# Output of a DFT surrogate for known or invented materials (not calculations)

We ran ML-DFT-r2SCAN on Fe8Ir8SSe7 (I-4, tetragonal) and found that its elastic constant (C12) is 101 GPa.